Formula  Symmetry  Functional  DOS(EF) [per eV per atom]
ZnMgPu2Ge7  Cm  ML-DFT-r2SCAN  0.39
ZrCu9In2  R-3m  ML-DFT-r2SCAN  0.52
YBa4Br3  Cmmm  ML-r2SCAN+rVV10  0.61
Al3Ga2FeCl6  Cm  ML-DFT-r2SCAN  0.09
Ag2YS3  P-4  ML-DFT-r2SCAN  0.53
PtNiCo2GaTi  I-4m2  ML-DFT-r2SCAN  0.34
Ca3Y4CuB4Ir8  P4/mmm  ML-DFT-r2SCAN  0.25
Y2Au2AgBa  P-3m1  ML-DFT-r2SCAN  0.7
BiGa2Y6  Immm  ML-DFT-r2SCAN  0.59
Ta7Nb8O22F22  P3m1  ML-DFT-r2SCAN  0.17
Zr4Y3  Immm  ML-DFT-r2SCAN  1.1
Ga3Mg9Y  Fm-3m  ML-DFT-r2SCAN  0.33
Ni3Te6As  P-31c  ML-DFT-r2SCAN  0.50
SnMoZr2  P4/mmm  ML-DFT-r2SCAN  0.47
Y3CSe  P4/mbm  ML-DFT-r2SCAN  0.49
HfBaLa2  P2_1/m  ML-DFT-r2SCAN  1.1